Machine-learning estimates, not calculations

wurtzite ZnO (P63mc), B on Zn's site next to P on Zn's site by ML-HSE06 (remark: shallow levels aren't counted) → (+4/+2) transition level above the valence band 1.37 eV
wurtzite AlN, Al-site La complexed with Al-site Fe (LaAl–FeAl) by ML-HSE06 (remark: shallow levels aren't counted) → (+2/+1) double donor level above the valence band 0.06 eV
wurtzite GaN, Ga-site Lu complexed with Ga-site C (LuGa–CGa) by estimated HSE06 (remark: shallow levels aren't counted) → (+2/+1) double donor level above the valence band 0.35 eV
monoclinic HfO<sub>2</sub> (P2<sub>1</sub>/c), Cr interstitial defect complexed with O-site Se (Cr<sub>i</sub>–Se<sub>O</sub>) by estimated HSE06 (remark: shallow levels aren't counted) → (+6/+5) transition level above the valence band 0.8 eV
diamond cubic Si (Fd-3m), vanadium interstitial defect complexed with a Mn interstitial defect by ML-estimated HSE06 (remark: shallow levels aren't counted) → (+1/0) donor level above the valence band 0.79 eV